Estimates for ideal, clean interfaces

We ran estimated r2SCAN+rVV10 on Au(111)/NdGa2(10-12) and found that its work of separation (WoS) is 2.43 J/m^2.
When hexagonal C(0001)/CuSe2(010) is calculated with estimated r2SCAN+rVV10, the work of separation (WoS) is 0.28 J/m^2.
We ran estimated r2SCAN+rVV10 on the TiO2(110) (rutile type)–Pb(001) interface (remark: this method failed a lab check: a work of adhesion's change between two substrates) and found that its interfacial cleavage energy is 0.71 J/m^2.
When TlCl(100)/Ca3Ti2O7(100) is calculated with estimated r2SCAN+rVV10, the work of separation (WoS) is 0.43 J/m^2.
When triclinic HfZrO4(001) [baddeleyite (001)]/trigonal La2O3(01-11) is calculated with estimated r2SCAN+rVV10, the work of separation (WoS) is 2.18 J/m^2.
We ran estimated r2SCAN+rVV10 on LaRh(010)/LaScO3(001) (remark: this method failed a lab check: work of separation) and found that its work of separation (WoS) is 1.08 J/m^2.
When InTe(111)/LaRu2(100) is calculated with estimated r2SCAN+rVV10, the work of separation (WoS) is 2.32 J/m^2.
We ran estimated r2SCAN+rVV10 on Pb(100)/Bi2O2Se(112) (remark: this method failed a lab check: work of separation) and found that its work of separation (WoS) is 0.6 J/m^2.
When ZrTe2(0001)/Ru(10-10) is calculated with estimated r2SCAN+rVV10, the work of separation (WoS) is 1.75 J/m^2.
We ran estimated r2SCAN+rVV10 on KO(111)/rhombohedral Ga2O3(01-12) and found that its work of separation (WoS) is 0.57 J/m^2.
We ran estimated r2SCAN+rVV10 on Cu3NbSe4(110)/InGaN2(100) [wurtzite (11-20)] and found that its work of separation (WoS) is 0.98 J/m^2.
When Pt(100)/YZn(100) is calculated with estimated r2SCAN+rVV10, the work of separation (WoS) is 5.24 J/m^2.
When Pt3Ge2(100)/Ir(110) is calculated with estimated r2SCAN+rVV10, the work of separation (WoS) is 4.16 J/m^2.
When Pca21 CoAsS(010) on P-43m Cu3NbSe4(100) is calculated with estimated r2SCAN+rVV10, the work of separation (WoS) is 0.87 J/m^2.
We ran estimated r2SCAN+rVV10 on Cs2PtC2(10-10)/InN(10-10) and found that its work of separation (WoS) is 0.63 J/m^2.
We ran estimated r2SCAN+rVV10 on BaTe3(100)/Th2N2Te(101) and found that its work of separation (WoS) is 0.55 J/m^2.